{"formula": "(001)-oriented CuZn₂AlSe₄ surface", "sg": "I-42m", "xc": "ML-RPBE", "adsorption energy of CO calculated with the RPBE functional [eV]": -0.34}
{"formula": "Ba₂Pb₃O₈", "sg": "P6₃mc", "xc": "ML-DFT (r2SCAN)", "remark": "without LO-TO splitting", "highest phonon wavenumber at q = 0 (without LO–TO splitting) [cm^-1]": 558}
{"formula": "(100)-oriented Ga₂CrN₄ surface", "sg": "Pnma", "case": "from the bulk band edges", "xc": "ML-DFT (r2SCAN)", "valence band maximum below the vacuum level [eV]": 6.12}
{"formula": "amorphous TiO₂-doped SrO (16 mol% TiO₂)", "xc": "ML-DFT (r2SCAN)", "remark": "a learned potential made the glass", "static relative permittivity εr": 14.1}